Estimates, from a fitted model

compound | ML-estimated melting temperature [kelvin]
P-6 Sr7H12Cl2 is 1232
Sn2Ta5 is 2219
Cs2K4WF12 is 802
AgAs1.49Ir0.51Se4 is 859
CaTePb is 1302
InCo2Zr is 1666
P4/mbm Ru8Al9La26 is 1041
Se4Hg9Co3Br4Cl12 is 661